Crystal; Symmetry; System; Functional; Remark; Result
Cu₂Sc₂O₅; Pna2₁, no. 33; -; ML-r2SCAN+U; -; ΔH_f -2.52 eV/atom
monolayer GaS on TaSe2; -; -; ML-r2SCAN+rVV10; -; work of adhesion W_adh for rigid separation 0.25 J/m2
film of crystalline Zr₃TaN₄ on amorphous ZrO₂; -; -; ML-r²SCAN; a learned potential made the glass; work of adhesion W_ad for rigid separation 1.98 J/m2
amorphous SiO2/HfO2 with an oxide layer of 50% B and 50% Po; -; -; ML-r²SCAN; "a learned potential made the glass; this method failed a lab check; the HfO2 is largely crystalline"; V_t shift -0.867 V
glassy 53.8Al₂O₃·31.9SiO₂·14.3P₂O₅; -; -; ML-r2SCAN with HSE06's shift; "a learned potential made the glass; this method failed a lab check"; predicted Tauc gap 6.38 eV
monolayer WSSe (Se side down) on CoSi2(111); -; -; ML-r2SCAN+rVV10 with HSE06 band edges; this method failed a lab check; barrier height Φ_Bn 1.68 eV
AsMn₂ (101̄0); P6₃/mmc, no. 194; -; ML-r²SCAN; -; γ_surf 0.92 J/m2
Rh3Sn; I4/mmm; -; ML-r²SCAN; -; plasma frequency 3.50 eV
amorphous Sb11Si14Ge6Se69; -; -; ML-r2SCAN with HSE06's shift; "a learned potential made the glass; this method failed a lab check"; predicted Tauc gap 1.77 eV
VIr₆Sn₅ (100); Cmmm, no. 65; -; ML-RPBE; -; DFT (RPBE) adsorption energy for S* -1.43 eV
Mg2Ni3Al; R-3m; -; ML-r²SCAN; -; predicted bandgap 0.00 eV
BaAu₄ (102); I4/mmm, no. 139; -; ML-r²SCAN; -; vacuum work function 3.64 eV
Li₂TlIn₄Ga₄S₆I₇; P2₁, no. 4; -; ML-r2SCAN+rVV10; -; predicted bandgap 2.19 eV
Cs₃La₂ScSe₆; C2/m, no. 12; -; ML-r2SCAN+rVV10; -; effective mass of holes 1.02 m₀
Co3RhAl2; P-3m1; (0001) surface; ML-r²SCAN; -; γ_surf 2.37 J/m2
Ti₂ZrPd₂; P1, no. 1; -; ML-GGA-PBEsol; -; resistivity ρ at 300 K 90 uOhm cm
glassy Ta₉Se₇₇S₁₄; -; -; ML-r²SCAN; a learned potential made the glass; ε_s 9.3
LiNbO3; Pnna; (101) surface; ML-r2SCAN+rVV10; -; γ_surf 0.95 J/m2
CuGaS₂(103) (I4̄2d) covered by SrSe(100) (Fm3̄m), lattice match 2; -; -; ML-r2SCAN+rVV10 with HSE06 band edges; -; VBO (SrSe relative to CuGaS₂) -0.31 eV
glassy 73Bi₂O₃·27Nb₂O₅; -; -; ML-r2SCAN+rVV10; a learned potential made the glass; formation energy per atom -1.86 eV/atom
BeV₂O₆; Pbcn, no. 60; -; ML-r²SCAN; -; effective mass of holes 3.01 m₀
Ca₇ZnIr₂O₁₂; R32, no. 155; -; ML-r2SCAN+U; without LO-TO splitting; ω_max(Γ) 650 cm^-1
glassy (Al₂O₃)₀.₇₂(La₂O₃)₀.₁₆(B₂O₃)₀.₁₂; -; -; ML-r2SCAN+rVV10; a learned potential made the glass; formation energy per atom -3.26 eV/atom
Mg₅Rh₆Te (100); Cmmm, no. 65; -; an ML model of the study of adsorption in HSE06+D4 (starting from r2SCAN's structures); -; HSE06-D4 adsorption energy of CO -2.53 eV
Ti₃Sn₃As₄O₂₂; P1̄, no. 2; -; ML-r2SCAN and r2SCAN+rVV10; -; static ε_r 13.8
AuSiAs; C2, no. 5; Te at the As position; ML-HSE; further charges may be stable; (+1/0) CTL above the VBM 0.69 eV
C(0001) (P6₃/mmc)/YScO₃(110) (Pnma); -; -; ML-r2SCAN+rVV10 with HSE06 band edges; this method failed a lab check; barrier height Φ_Bn 4.77 eV
Cd₄Ga₂O₇ (202̄1); P6₃/mmc, no. 194; -; ML-RPBE; -; DFT (RPBE) adsorption energy for H* -0.70 eV
CaAu₄Ga₆; P6̄m2, no. 187; -; ML-r²SCAN; -; predicted bandgap 0.00 eV
Bi₁₂SnO₂₀; I23, no. 197; Tl at the Bi position; an ML model of the study of a defect (r2SCAN, against HSE06's band edges); further charges may be stable; defect formation energy at mid-gap under the most favorable growth conditions 0.89 eV
amorphous Si50Hf33La17 oxynitride with 42% N; -; -; ML-r2SCAN+rVV10; a learned potential made the glass; tensile modulus 124 GPa
C2H4N2O2; P21/c; -; ML-r2SCAN+rVV10; -; electron effective mass 2.53 m₀